Machine-learning estimates, not calculations

ML-predicted HSE06 gives the Ni_i defect adjacent to the C_i defect in C [Fd-3m] (remark: shallow levels aren't counted) a transition level below conduction band (0/-1) of 1.55 eV.